Rough figures, taken from calculations and perturbed at random

According to approximate HSE06, a nearest-neighbor pair of Sc at a Hf site and a La atom occupying a Zr site in Hf0.5Zr0.5O2 in hafnia's polar orthorhombic form, with Hf and Zr in alternate (001) planes (remark: the host may rearrange around La_Zr–Sc_Hf(+2); the host may rearrange around La_Zr–Sc_Hf(+1)) has a +2/+1 thermodynamic level below the CBM of 5.09 eV.
At the approximate HSE06 level, a V_O vacancy beside an Y_Hf substitution in m-HfO2 shows a CBM-referenced depth of ε(0/-1) of 1.2 eV.
At the approximate HSE06 level, Si occupying one Al site with one C atom in place of a host Al atom as its nearest neighbour in sapphire (Al2O3) shows a E_C − ε(+3/+2) of 8.15 eV.
According to approximate HSE06, Mn on Ga's site next to Zn on Ga's site in alpha-GaN has a -1/-2 transition level relative to the CBM (downward) of 0.69 eV.